monoclinic Ta2O5(100) deposited on β-TeO3(01-12) / ML-r2SCAN+rVV10 with HSE06 band edges / valence offset (film less substrate) 1.0 eV
amorphous hafnium tantalum oxide (Ta/(Hf+Ta) = 0.13) / ML-r2SCAN+rVV10 (remark: a learned potential made the glass) / density 9.3 g/cm³
ErBi contact on AlGaN2(000-1) / ML-r2SCAN / interface energy 0.6 J/m²
monoclinic SrBi2O4(100)/orthorhombic LaAsTe(001) / ML-r2SCAN+rVV10 (remark: this method failed a lab check) / work of separation 0.6 J/m²
amorphous Co–Ga alloy (74 at.% Co and 26 at.% Ga) / ML-r2SCAN (remark: a learned potential made the glass) / density 8.7 g/cm³
hexagonal Ru(0001)/tetragonal TiSb2(101), lattice match 3 / ML-r2SCAN+rVV10 (remark: this method failed a lab check) / work of separation 3.3 J/m²
amorphous gallium germanium oxide (Ge/(Ga+Ge) = 0.17) / ML-r2SCAN (remark: a learned potential made the glass) / static dielectric constant 11
amorphous Si66B34 oxide / ML-r2SCAN with HSE06's shift (remark: a learned potential made the glass; this method failed a lab check) / estimated Tauc gap 8.2 eV
Fe6ScO8 [Fm-3m], (511) surface / ML-r2SCAN / surface energy 1.0 J/m²
single-layer Bi2Te3 on a Tl(0001) electrode / ML-r2SCAN+rVV10 with HSE06 band edges (remark: this method failed a lab check) / electron barrier -0.8 eV
single-layer MoSe2 on a Zn(0001) electrode / ML-r2SCAN+rVV10 / unrelaxed work of separation 0.5 J/m²
LaPt5 on AlN(000-1) / ML-r2SCAN / interface energy 1.5 J/m²
AgCoS2 [R-3] / ML-r2SCAN / mean electron mass 0.8 electron masses
NaTaO3/KNbO3 on CaZrO3(001) / an ML model of a dielectric-dependent hybrid + spin-orbit coupling (remark: this method failed a lab check) / electron barrier from the first layer into the second -1.0 eV
CuInLa2S4 [C2/m] / ML-r2SCAN+rVV10 / mean electron mass 0.7 electron masses
Hf2LuMgNO5 (101) surface [P21], from the bulk band edges / ML-r2SCAN / ionization potential 5.7 eV
AgGaI4 (121) surface [Pnna] / ML-r2SCAN+rVV10 / surface energy 0.2 J/m²
Ni4Sb4Ti3 [I-42m] / ML-r2SCAN / bulk modulus 125 GPa
N3Nb3Te4Ti3Zr2 (001) surface [Pmmm] / ML-PBEsol / work function 4.2 eV
NaNbO3 [Pna21] / ML-r2SCAN / hole mass 4 m_e
InGaAs (43.75% In)/MgS heterostructure (substrate: In0.25Ga0.75As(001)) / ML-HSE06 + spin-orbit coupling (remark: this method failed a lab check) / hole barrier from the first layer into the second 2.4 eV
Pd(111) coating on MgF2(101) / ML-r2SCAN+rVV10 (remark: this method failed a lab check) / work of separation 0.6 J/m²
a-Ge–Se–S (17 at.% Ge, 40 at.% Se and 43 at.% S) / ML-r2SCAN with HSE06's shift (remark: a learned potential made the glass; this method failed a lab check) / estimated Tauc gap 2.0 eV
Zr3Cu4Si2 contact on SiGe(110) / ML-r2SCAN / interface energy 0.6 J/m²